Rough figures, taken from calculations and perturbed at random

formula & symmetry & system & theory & result \\
\hline
wurtzite GaN & P63mc & Fe on Ga's site next to a vacancy of N & approximate DFT-HSE06 & association energy (energy released on pairing) for Fermi energy at the valence band edge 0.22 eV \\
theta-Al₂O₃ & - & Mg–H complex (Mg_Al–Hᵢ) & approximate DFT-HSE06 & association energy (energy released on pairing) for (Mg_Al–Hᵢ)⁰ formed from Mg_Al⁻ + Hᵢ⁺ 1.29 eV \\